Learned estimates of DFT results for known or invented materials (not simulated directly).

compound  space group  functional  maximum plasma frequency [eV]
Zr3Cu2Sn3  P-62m  ML-r2SCAN meta-GGA  3.10